{"formula": "NaSe", "sg": "P-3m1", "xc": "ML-r2SCAN+rVV10", "αV/3 at 300 K [ppm/°C]": 29.7}